SrGe$_{3}$Te$_{4}$ in P4$_{2}$/mcm, no. 132 by ML-r2SCAN+rVV10 -> elastic stiffness C11 81 GPa
Mg$_{7}$Ti$_{8}$InPb$_{8}$ in Pmm2, no. 25 by ML-r2SCAN -> largest gap in the vibrational density of states (VDOS) 15 cm-1